# Surrogate-model predictions for materials that may not exist (not simulated directly)

[ML-r2SCAN meta-GGA] Nb3Tl electrode on ZrO2 (remark: a learned potential made the glass; this method failed a lab check): effective work function = 4.00 eV
[ML-r2SCAN meta-GGA] Cu3Mo electrode on Al2O3 (remark: a learned potential made the glass; this method failed a lab check): effective work function = 4.04 eV
[ML-r2SCAN meta-GGA] InTa electrode on HfSiO4 (remark: a learned potential made the glass; this method failed a lab check): effective work function = 4.30 eV
[ML-r2SCAN meta-GGA] Ba3Fe electrode on HfO2 (remark: a learned potential made the glass; this method failed a lab check): effective work function = 3.25 eV
[ML-r2SCAN meta-GGA] Ti3Cu electrode on Al2O3 (remark: a learned potential made the glass; this method failed a lab check): effective work function = 3.76 eV
[ML-r2SCAN meta-GGA] largely disordered Pt3Zn on amorphous ZrO2 (remark: a learned potential made the glass; this method failed a lab check): effective work function = 4.92 eV
[ML-r2SCAN meta-GGA] crystalline Hf3TaN4 on amorphous HfO2 (remark: a learned potential made the glass; this method failed a lab check): effective work function = 4.36 eV
[ML-r2SCAN meta-GGA] crystalline Zr3C on amorphous ZrO2 with 4.5 O/nm² between them (remark: a learned potential made the glass; this method failed a lab check): effective work function = 3.51 eV
[ML-r2SCAN meta-GGA] crystalline IrRh electrode on Al2O3 (remark: a learned potential made the glass; this method failed a lab check): effective work function = 5.24 eV
[ML-r2SCAN meta-GGA] Ba3Sb on amorphous SiO2 (remark: a learned potential made the glass; this method failed a lab check): effective work function = 2.79 eV
[ML-r2SCAN meta-GGA] GaRe on amorphous SiO2 (remark: a learned potential made the glass; this method failed a lab check): effective work function = 4.22 eV
[ML-r2SCAN meta-GGA] Ta3Mo on amorphous Al2O3 (remark: a learned potential made the glass; this method failed a lab check): effective work function = 3.90 eV